Learned estimates of DFT results for possibly hypothetical materials.

SrNi2TeO6 [R3], at 300 K | ML-r2SCAN+U | lattice thermal conductivity: 4.8 W/(m K)
ordered GeTe0.5S0.5 [R3], sulfur antisite on the tellurium site (STe), growth conditions giving the lowest defect formation energy | ML-r2SCAN+rVV10 with HSE06 band edges (remark: further charges may be stable) | formation energy with Fermi level at valence band top (charge 0): 0.06 eV